# Approximate values from a learned model for known or invented materials

## LiLaGe<sub>2</sub>O<sub>6</sub> (space group P2/m)
ML-r2SCAN+SOC results
valence spin splitting: 0.00 meV

## SrB12H12 (space group P31c)
ML-r2SCAN+SOC results
valence spin splitting: 0.00 meV

## hafnium disulfate (Hf(SO<sub>4</sub>)<sub>2</sub>) (space group R3)
ML-r2SCAN+SOC results
valence spin splitting: 1.52 meV

## Ba3NbN3Cl2 (space group P63cm)
ML-r2SCAN+SOC results
valence spin splitting: 0.02 meV

## FrRb<sub>3</sub>Ge<sub>2</sub>Br<sub>4</sub>Cl<sub>4</sub> (space group P-3m1)
ML-r2SCAN+SOC results
valence spin splitting: 0.00 meV

## SrSbF<sub>7</sub> (space group P-1)
ML-r2SCAN+SOC results
valence spin splitting: 0.00 meV

## TaMoTe3I (space group P321)
ML-r2SCAN+SOC results
valence spin splitting: 84.32 meV

## C<sub>5</sub>N<sub>5</sub>S<sub>3</sub>Cl (space group P2<sub>1</sub>/c)
ML-r2SCAN+SOC results
valence spin splitting: 0.00 meV

## C<sub>2</sub>H<sub>2</sub>CdIN<sub>3</sub>O (space group Pbcn)
ML-r2SCAN+SOC results
valence spin splitting: 0.00 meV

## GaAlP<sub>2</sub>O<sub>8</sub> (space group P222)
ML-r2SCAN+SOC results
valence spin splitting: 0.01 meV

## Na2MnSe2 (space group Ibam)
ML-r2SCAN+SOC results
valence spin splitting: 0.00 meV

## Y<sub>2</sub>MgF<sub>8</sub> (space group Immm)
ML-r2SCAN+SOC results
valence spin splitting: 0.00 meV

## Li<sub>2</sub>PtBr<sub>6</sub> (space group R-3)
ML-r2SCAN+SOC results
valence spin splitting: 0.00 meV

## F<sub>10</sub>H<sub>9</sub>NO (space group P2<sub>1</sub>)
ML-r2SCAN+SOC results
valence spin splitting: 0.17 meV

## NaKZrSe<sub>3</sub> (space group I4/mcm)
ML-r2SCAN+SOC results
valence spin splitting: 0.00 meV

## CaZnNF (space group P4/nmm)
ML-r2SCAN+SOC results
valence spin splitting: 0.00 meV